{"formula": "Hf0.77Ga0.12Si0.11O1.94 glass", "xc": "ML-r²SCAN+rVV10", "remark": "a learned potential made the glass", "tensile modulus [GPa]": 136}
{"formula": "BaInAsO4", "sg": "R32, no. 155", "xc": "ML-r2SCAN meta-GGA", "shear modulus G [GPa]": 16.1}
{"formula": "Sn4Ni2Co", "sg": "R-3m, no. 166", "xc": "ML-r2SCAN meta-GGA", "predicted E_g [eV]": 0.00}
{"formula": "NpY2K2Se6", "sg": "C2/m, no. 12", "xc": "ML-r²SCAN+rVV10", "predicted E_g [eV]": 1.50}
{"formula": "Rb2SrThO4", "sg": "P2/m", "xc": "ML-r2SCAN meta-GGA", "heat of formation [eV per atom]": -2.81}
{"formula": "Au3Ga–amorphous HfSiO4 interface", "xc": "ML-r2SCAN meta-GGA", "remark": "a learned potential made the glass", "unrelaxed work of separation [J m-2]": 0.44}
{"formula": "Ga2AsSb(001) covered by Nb3Ga", "xc": "ML-r2SCAN meta-GGA", "interface energy [J m-2]": 0.55}
{"formula": "Sc2HfGa2", "sg": "P4/mbm", "xc": "ML-r2SCAN meta-GGA", "heat of formation [eV per atom]": -0.53}
{"formula": "monolayer MoSe2 on NbSe2", "xc": "ML-r²SCAN+rVV10", "unrelaxed work of separation W_sep [J m-2]": 0.32}
{"formula": "AlGaNiMo", "sg": "P4/mbm", "xc": "ML-r2SCAN meta-GGA", "heat of formation [eV per atom]": -0.29}
{"formula": "Pd(111)/1L-PdSe2 junction", "xc": "ML-r²SCAN+rVV10 with HSE06 band edges", "remark": "this method failed a lab check", "Schottky barrier height for electrons [eV]": 1.03}
{"formula": "NaAsO2NH", "sg": "R-3, no. 148", "case": "As_i center", "xc": "an ML model of the study of a defect (r²SCAN, against HSE06's band edges)", "remark": "further charges may be stable", "ΔH_f of the defect at E_F = E_VBM + E_g/2 in its most favorable growth limit [eV]": 4.51}
{"formula": "Al5CuIrLa", "sg": "Imm2, no. 44", "xc": "ML-r2SCAN meta-GGA", "shear modulus G [GPa]": 63}
{"formula": "chalcopyrite ZnSnSb2(100) contacted by hexagonal Cr2AlC(0001)", "xc": "ML-r²SCAN+rVV10 with HSE06 band edges", "remark": "this method failed a lab check", "Schottky barrier height for electrons [eV]": 0.43}
{"formula": "Al2MgBa2As4", "sg": "C2/m, no. 12", "case": "V_As center", "xc": "ML-HSE06 hybrid DFT", "remark": "further charges may be stable", "(+/0) defect level above the top of the valence band [eV]": 0.83}
{"formula": "Fe2BaP2", "sg": "I4/mmm, no. 139", "xc": "ML-r2SCAN meta-GGA", "intrinsic resistivity at 300 K [micro-ohm cm]": 49}